Compound  Space group  System  Functional  Remark  Result
Ge(110)–RhPb interface  -  -  ML-r2SCAN  -  γ_int 0.15 J/m2
monoclinic BaSc2ThS6  #12  neutral V_{S} center, under sulfur-rich conditions  ML-r²SCAN+rVV10  -  formation enthalpy 4.52 eV
Ga3AlN4  Pm  Mg on Al's site  ML-r²SCAN with HSE06 band edges  further charges may be stable  acceptor ionization energy (1−/0) 0.49 eV
Fm-3m Pd(111) on R-3m TlSbTe2(0001)  -  -  ML-r²SCAN+rVV10 with HSE06 band edges  this method failed a lab check  Schottky barrier to the conduction band -0.03 eV
Ba16Sc2B4N  Fm-3m  -  ML-r2SCAN  -  bare plasma frequency ω_pl 1.25 eV
tetragonal Ni3RuB2  #87  -  ML-r2SCAN  -  bare plasma frequency ω_pl 3.34 eV
SiGe(100)–BaSi interface  -  -  ML-r2SCAN  -  γ_int 0.23 J/m2
tetragonal Ba3SiO5  #130  (101) surface  ML-r2SCAN  -  surface energy γ 0.79 J/m2
amorphous SiO2/HfO2 with an oxide layer of 75% Sr and 25% Dy  -  -  ML-r2SCAN  a learned potential made the glass; this method failed a lab check; the HfO2 is largely crystalline  ΔV_th -1.004 V
tetragonal SrS3  #113  N_{S} center  ML-r²SCAN with HSE06 band edges  further charges may be stable  acceptor ionization energy (1−/0) 1.70 eV
rhombohedral ordered Ca2Ge0.5Si0.5  #166  -  ML-r2SCAN  -  valence-band hole effective mass 2.10 m_0
C15H15N5O2  P-1  -  ML-r2SCAN  -  valence-band hole effective mass 9.8 m_0
monoclinic Mn4Co8Ru3WO32  #10  -  ML-HSE06  -  estimated energy gap 0.74 eV
Chevrel-phase Li2Mo3S4  -  -  ML-r²SCAN and HSE06  -  total (electronic + ionic) dielectric constant 15.8
InGaP2(110)–La5Si3 interface  -  -  ML-r²SCAN with HSE06 band edges  this method failed a lab check  Schottky barrier to the conduction band 0.76 eV
orthorhombic La5As3Cl3  #35  -  ML-r2SCAN  -  shear modulus G 28.0 GPa